orthorhombic Cd3Se2S (Cmc21) by ML-r2SCAN+rVV10 → directionally averaged lattice thermal conductivity κ_l at 300 K for a monoisotopic composition (Peierls–Boltzmann equation, r2SCAN) 5 W/(m K)
triclinic TlLuO3 (P-1), for T = 300 K by ML-r2SCAN → lattice thermal conductivity κ_l in the absence of isotopic disorder 3.1 W/(m K)
monoclinic Ba2CaTl2In4S12 (P21/c), for T = 300 K by ML-r2SCAN → lattice thermal conductivity κ_l in the absence of isotopic disorder 0.6 W/(m K)
rhombohedral NiIr2O6 (R3m) by ML-r2SCAN → directionally averaged lattice thermal conductivity κ_l at 300 K for a monoisotopic composition (Peierls–Boltzmann equation, r2SCAN) 24 W/(m K)
Mg2CdP2O8 (P21/c), temperature: 300 by ML-r2SCAN → directionally averaged lattice thermal conductivity κ_l at 300 K for a monoisotopic composition (Peierls–Boltzmann equation, r2SCAN) 2.2 W/(m K)
monoclinic Zn3Be3Se4S2 (Cm), for T = 300 K by ML-r2SCAN+rVV10 → lattice thermal conductivity κ_l in the absence of isotopic disorder 18 W/(m K)
orthorhombic LaSi2F11 (Ibam), for T = 300 K by ML-r2SCAN → lattice thermal conductivity κ_l in the absence of isotopic disorder 1.2 W/(m K)
monoclinic Cs5H2F3 (C2/m), for T = 300 K by ML-r2SCAN → lattice thermal conductivity κ_l in the absence of isotopic disorder 0.7 W/(m K)
orthorhombic Ba2VSe3F2 (Pnma), for T = 300 K by ML-r2SCAN → lattice thermal conductivity κ_l in the absence of isotopic disorder 1.8 W/(m K)
SrPdV2O8 (P63/mmc), at 300 K by ML-r2SCAN → lattice thermal conductivity κ_l in the absence of isotopic disorder 2.5 W/(m K)
monoclinic Hf3Ni3Sb2As4O24 (C2/m), for T = 300 K by ML-r2SCAN → lattice thermal conductivity κ_l in the absence of isotopic disorder 9 W/(m K)
monoclinic Sr6Sn4PbCl10 (C2/c) by ML-r2SCAN+rVV10 → directionally averaged lattice thermal conductivity κ_l at 300 K for a monoisotopic composition (Peierls–Boltzmann equation, r2SCAN) 0.9 W/(m K)
SrNiNb4O12 (Pm-3), at 300 K by ML-r2SCAN+U → lattice thermal conductivity κ_l in the absence of isotopic disorder 3.1 W/(m K)
tetragonal Cs2Ba3Ca3Ge4N10 (I41md), temperature: 300 by ML-r2SCAN → directionally averaged lattice thermal conductivity κ_l at 300 K for a monoisotopic composition (Peierls–Boltzmann equation, r2SCAN) 1.3 W/(m K)
triclinic C12H14N2O5 (P-1), temperature: 300 by ML-r2SCAN → directionally averaged lattice thermal conductivity κ_l at 300 K for a monoisotopic composition (Peierls–Boltzmann equation, r2SCAN) 1.6 W/(m K)
monoclinic NbOAt3 (C2), for T = 300 K by ML-r2SCAN+rVV10 → lattice thermal conductivity κ_l in the absence of isotopic disorder 2.4 W/(m K)
rhombohedral LiInS2 (R-3m) by ML-r2SCAN → directionally averaged lattice thermal conductivity κ_l at 300 K for a monoisotopic composition (Peierls–Boltzmann equation, r2SCAN) 2.4 W/(m K)
Zn2Al3CrO8 (R-3m), temperature: 300 by ML-r2SCAN → directionally averaged lattice thermal conductivity κ_l at 300 K for a monoisotopic composition (Peierls–Boltzmann equation, r2SCAN) 35 W/(m K)
tetragonal Cs3Ta3Al4Cu6Se18 (I4), for T = 300 K by ML-r2SCAN+rVV10 → lattice thermal conductivity κ_l in the absence of isotopic disorder 0.5 W/(m K)
tetragonal CrGeVO6 (P42nm), for T = 300 K by ML-r2SCAN+U → lattice thermal conductivity κ_l in the absence of isotopic disorder 12 W/(m K)
Mg3As2 (P-3m1) by ML-r2SCAN → directionally averaged lattice thermal conductivity κ_l at 300 K for a monoisotopic composition (Peierls–Boltzmann equation, r2SCAN) 2.1 W/(m K)
C4H3BrO4 (P-1), at 300 K by ML-r2SCAN → lattice thermal conductivity κ_l in the absence of isotopic disorder 1.5 W/(m K)
monoclinic Cs4Ru(CN)6 (C2/m), for T = 300 K by ML-r2SCAN+rVV10 → lattice thermal conductivity κ_l in the absence of isotopic disorder 0.7 W/(m K)
monoclinic YTiO3 (Cc), for T = 300 K by ML-r2SCAN+U → lattice thermal conductivity κ_l in the absence of isotopic disorder 5 W/(m K)
cubic Ba4Sb2Se (Fd-3m), for T = 300 K by ML-r2SCAN+rVV10 → lattice thermal conductivity κ_l in the absence of isotopic disorder 1.3 W/(m K)
monoclinic Sc2MoO6 (C2/c) by ML-r2SCAN → directionally averaged lattice thermal conductivity κ_l at 300 K for a monoisotopic composition (Peierls–Boltzmann equation, r2SCAN) 3.2 W/(m K)
CsRb2BaY3F14 (R3m), at 300 K by ML-r2SCAN+rVV10 → lattice thermal conductivity κ_l in the absence of isotopic disorder 1.1 W/(m K)
orthorhombic LiLuF4 (Pbcn), for T = 300 K by ML-r2SCAN → lattice thermal conductivity κ_l in the absence of isotopic disorder 4 W/(m K)
triclinic SrSiAg2TeS5 (P-1), for T = 300 K by ML-r2SCAN+rVV10 → lattice thermal conductivity κ_l in the absence of isotopic disorder 0.6 W/(m K)
monoclinic MgZn4Se5 (P21), temperature: 300 by ML-r2SCAN+rVV10 → directionally averaged lattice thermal conductivity κ_l at 300 K for a monoisotopic composition (Peierls–Boltzmann equation, r2SCAN) 12 W/(m K)
monoclinic Cu2MgSiTe3S (Cm), for T = 300 K by ML-r2SCAN → lattice thermal conductivity κ_l in the absence of isotopic disorder 5 W/(m K)
monoclinic Na2MnZr2Se6 (C2/m), for T = 300 K by ML-r2SCAN+rVV10 → lattice thermal conductivity κ_l in the absence of isotopic disorder 1.5 W/(m K)